Estimated by a model fitted to DFT

barium (110)/Pd-terminated PdCoO2 (0001)
functional: surrogate r2SCAN+rVV10
remark: this method has passed no lab check, and failed one on pairs that react
ideal work of separation: 2.94 J m-2

Im-3m Mo(100) on P4/mmm TiAlN2(001) [rock salt (100)]
functional: surrogate r2SCAN+rVV10
ideal work of separation: 3.19 J m-2

Fm-3m gold (100) on top of P6/mmm niobium diboride (10-11)
functional: surrogate r2SCAN+rVV10
ideal work of separation: 2.63 J m-2

P6/mmm scandium diboride (11-20) on top of Cmcm indium phosphate (011)
functional: surrogate r2SCAN+rVV10
remark: this method failed a lab check: work of separation
ideal work of separation: 1.86 J m-2